Estimates from a network trained on simulations for materials that may not exist.

| Formula | Method | Remark | Formation energy [eV/atom] |
|---|---|---|---|
| a-Ge0.14Si0.04Te0.52Se0.3 | ML-r²SCAN+rVV10 | a learned potential made the glass | -0.03 |
| a-Zn0.13As0.17Te0.56Se0.14 | ML-r²SCAN+rVV10 | a learned potential made the glass | -0.05 |
| W0.51Cu0.49 amorphous alloy | ML-r²SCAN | a learned potential made the glass | 0.40 |
| Co0.46Fe0.3Sr0.12Nb0.12 amorphous alloy | ML-r²SCAN | a learned potential made the glass | 0.16 |
| a-Ta0.44Ti0.31Nb0.25O2.345 | ML-r²SCAN+rVV10 | a learned potential made the glass | -3.05 |
| amorphous Co80B12Mo8 | ML-r²SCAN | a learned potential made the glass | 0.12 |
| amorphous C96B4 at 3.098 g/cm³ | ML-r²SCAN+rVV10 | a learned potential made the glass | 0.57 |
| a-Zn0.47Hf0.42Nb0.11O1.585 | ML-r²SCAN+rVV10 | a learned potential made the glass | -2.81 |
| amorphous B67N33 oxide | ML-r²SCAN+rVV10 | a learned potential made the glass | -2.05 |
| a-Ge0.7W0.25Zr0.05O2.25 | ML-r²SCAN+rVV10 | a learned potential made the glass | -1.92 |
| a-Si-C-H-N (25 at.% C, 19 at.% H and 14 at.% N, balance Si, 2.603 g/cc) | ML-r²SCAN+rVV10 | a learned potential made the glass | -0.20 |
| amorphous La69Al31 oxide | ML-r²SCAN+rVV10 | a learned potential made the glass | -3.58 |
| a-Si–C–N (11 at.% Si, 79 at.% C and 10 at.% N, 3.096 g/cc) | ML-r²SCAN+rVV10 | a learned potential made the glass | 0.43 |
| amorphous Ge23Te65As12 | ML-r²SCAN+rVV10 | a learned potential made the glass | 0.07 |
| a-Al0.37Zr0.38La0.25O1.69 | ML-r²SCAN+rVV10 | a learned potential made the glass | -3.56 |
| amorphous hafnium strontium silicon oxynitride (Sr/(Hf+Sr+Si) = 0.12, Si/(Hf+Sr+Si) = 0.11, N/(N+O) = 0.37) | ML-r²SCAN+rVV10 | a learned potential made the glass | -2.84 |